A fitted model's guesses (not calculations)

Calculations on La incorporated on the Ba sublattice in orthorhombic barium aluminum oxide BaAl4O7 (Pmn2_1) (in the growth that favours it most) with ML-r2SCAN with HSE06 band edges (remark: further charges may be stable) yield a defect formation energy with E_F halfway between the VBM and CBM of -0.71 eV.
Calculations on I4/mmm TiAl3(101) on I4/mcm Mo5Si3(110) with ML-r2SCAN+rVV10 (remark: this method failed a lab check) yield a work of separation of 4.09 J/m².
Calculations on a (20-21)-oriented surface of hexagonal Cs-Cu-Au compound CsCu2Au3 (P6/mmm) with ML-r²SCAN yield an E_vac − E_F of 3.20 eV.
With ML-HSE06, we obtain for rhombohedral FeO24Sb3V6 (R3) an ion-clamped dielectric constant of 3.64.
Calculations on a (114)-oriented surface of tetragonal Mn-Pd-In compound MnPd3In2 (P4/mmm) with ML-r²SCAN yield an E_ad of Cl using r²SCAN of -1.39 eV.
With ML-r²SCAN, we obtain for rhombohedral AlSi3Zr2 (R-3m) a bulk modulus B of 129 GPa.
With ML-r²SCAN, we obtain for triclinic Be2Mg4N12Si3Sn3 (P-1) an α_V/3 at 300 K of 4.6 10⁻⁶/K.
With ML-r2SCAN+rVV10, we obtain for PbI2 monolayer supported on RuAl (110) an ideal work of separation (unrelaxed) of 1.23 J/m².
With ML-r2SCAN+rVV10 with HSE06 band edges, we obtain for a CuPd (110) coating on ZrSiO4 (101) an n-type SBH of 3.42 eV.
Calculations on a two-layer Ta2Pd3Se5 slab with ML-r2SCAN+rVV10 (remark: this method failed a lab check) yield a work of separation of 0.363 J/m².
Calculations on the Y–La antisite pair in orthorhombic lanthanum yttriate (LaYO3) (Ibca) (charge: 0) with ML-r²SCAN yield a total energy change on exchanging the positions of two nearby atoms of -0.16 eV.
With an ML model of the study of a defect (r2SCAN, against HSE06's band edges), we obtain for H in an interstitial position in sinoite (disilicon dinitride oxide) (remark: further charges may be stable) a ΔH_f of the defect at E_F = E_VBM + E_g/2 in its most favorable growth limit of 2.11 eV.
With ML-r²SCAN, we obtain for triclinic CaH17N6Sr14 (P-1) an estimated energy band gap of 0.00 eV.
With ML-r2SCAN and r2SCAN+rVV10, we obtain for orthorhombic radium copper tin selenide RaCu2SnSe4 (Ama2) an ion-clamped dielectric constant of 8.5.
Calculations on orthorhombic Ca-Pd-Pt compound CaPd6Pt6 (Immm) with ML-r²SCAN yield an estimated energy band gap of 0.00 eV.
Calculations on a-SiO2/a-HfO2 (oxide layer: 75% P + 25% Lu) with ML-r²SCAN (remark: a learned potential made the glass; this method failed a lab check; the HfO2 is largely crystalline) yield a ΔV_th of -0.378 V.
With ML-HSE06, we obtain for tetragonal strontium rhodium tantalum oxide Sr2RhTaO6 (I4/m) an estimated energy band gap of 2.98 eV.
With ML-r2SCAN and r2SCAN+rVV10, we obtain for monoclinic AgSb4Te8Y (C2) a static dielectric constant of 75.
Calculations on trigonal sodium calcium plutonium fluoride NaCaPuF6 (P3) with ML-r²SCAN yield a ΔE_f of -3.88 eV/atom.
With ML-r2SCAN+rVV10, we obtain for amorphous Bi49La39Te12 oxide (remark: a learned potential made the glass) an energy of formation from the elements of -2.22 eV/atom.
Calculations on rhombohedral N9SiSr9Ti2 (R-3) with ML-r²SCAN yield an isotope-pure κ_ph at T = 300 K, averaged over directions (BTE, r2SCAN) of 2.25 W/m·K.
With ML-r²SCAN, we obtain for tetragonal As6CuIn7S2 (P-4m2) a ΔE_f of -0.41 eV/atom.
Calculations on amorphous Fe88Ta12 oxide with ML-r2SCAN+rVV10 (remark: a learned potential made the glass) yield a mass density of 5.79 g cm⁻³.
Calculations on trigonal barium vanadium oxide Ba4V2O9 (P-3c1) with ML-r²SCAN yield a static dielectric constant of 26.9.